{"compound": "CoAl(110) on a B₂O₃(011̄1) substrate", "method": "ML-r2SCAN+rVV10 with HSE06 band edges", "electron barrier [eV]": 3.42}
{"compound": "Ce(001) on LiTaO3(11−20) (lithium niobate structure)", "method": "ML-r2SCAN+rVV10 with HSE06 band edges", "electron barrier [eV]": 0.73}
{"compound": "W(110) on a BaO-terminated BaZrO₃(001) substrate", "method": "ML-r2SCAN+rVV10 with HSE06 band edges", "electron barrier [eV]": 0.88}
{"compound": "Mo(110) on a LaInO₃(010) substrate", "method": "ML-r2SCAN+rVV10 with HSE06 band edges", "electron barrier [eV]": 1.09}
{"compound": "W(110) on AlN(10−10) (wurtzite structure)", "method": "ML-r2SCAN+rVV10 with HSE06 band edges", "electron barrier [eV]": 2.78}
{"compound": "Zr(0001) on a Ti-terminated PbTiO₃(100) substrate", "method": "ML-r2SCAN+rVV10 with HSE06 band edges", "electron barrier [eV]": 0.26}
{"compound": "Fe(110) on a baddeleyite-structured HfO₂(1̄11) substrate", "method": "ML-r2SCAN+rVV10 with HSE06 band edges", "electron barrier [eV]": 1.89}
{"compound": "Fe(110) on a SrO(110) substrate", "method": "ML-r2SCAN+rVV10 with HSE06 band edges", "electron barrier [eV]": 1.22}
{"compound": "CoAl(110) on a LiTaO₃(101̄0) substrate", "method": "ML-r2SCAN+rVV10 with HSE06 band edges", "electron barrier [eV]": 1.23}
{"compound": "Os(0001) on a Sc₂O₃(110) substrate", "method": "ML-r2SCAN+rVV10 with HSE06 band edges", "electron barrier [eV]": 2.42}
{"compound": "Ce(001) on CaTiO3(100) (orthorhombic perovskite structure)", "method": "ML-r2SCAN+rVV10 with HSE06 band edges", "electron barrier [eV]": -0.04}
{"compound": "In(101) on a NaTaO₃(120) substrate", "method": "ML-r2SCAN+rVV10 with HSE06 band edges", "electron barrier [eV]": -0.13}
{"compound": "TiAl(101) on SiO2(001) (α-cristobalite structure)", "method": "ML-r2SCAN+rVV10 with HSE06 band edges", "electron barrier [eV]": 2.76}
{"compound": "CuPd(110) on a CaO(110) substrate", "method": "ML-r2SCAN+rVV10 with HSE06 band edges", "electron barrier [eV]": 2.59}
{"compound": "La(111) on an AlN(112̄0) substrate", "method": "ML-r2SCAN+rVV10 with HSE06 band edges", "electron barrier [eV]": 2.43}
{"compound": "Mo(110) on a BaO(001) substrate", "method": "ML-r2SCAN+rVV10 with HSE06 band edges", "electron barrier [eV]": 0.49}
{"compound": "K(110) on a β-gallia-structured Al₂O₃(100) substrate", "method": "ML-r2SCAN+rVV10 with HSE06 band edges", "electron barrier [eV]": 0.93}
{"compound": "Pt(111) on a Ta₃N₅(011) substrate", "method": "ML-r2SCAN+rVV10 with HSE06 band edges", "electron barrier [eV]": 0.57}
{"compound": "Ni(111) on PbF2(111) (fluorite structure)", "method": "ML-r2SCAN+rVV10 with HSE06 band edges", "electron barrier [eV]": 2.38}
{"compound": "Ag(111) on Si-ended La2SiO5(010) (X1 oxyorthosilicate structure)", "method": "ML-r2SCAN+rVV10 with HSE06 band edges", "electron barrier [eV]": 2.43}
{"compound": "Ga(010) on a SnO2-terminated BaSnO₃(001) substrate", "method": "ML-r2SCAN+rVV10 with HSE06 band edges", "electron barrier [eV]": -0.29}
{"compound": "Y(0001) on Hf-ended SrHfO3(101) (orthorhombic perovskite structure)", "method": "ML-r2SCAN+rVV10 with HSE06 band edges", "electron barrier [eV]": 1.15}
{"compound": "Ba(110) on CdF2(111) (fluorite structure)", "method": "ML-r2SCAN+rVV10 with HSE06 band edges", "electron barrier [eV]": -0.16}
{"compound": "NiAl(110) on a MgGa₂O₄(001) substrate", "method": "ML-r2SCAN+rVV10 with HSE06 band edges", "electron barrier [eV]": 1.26}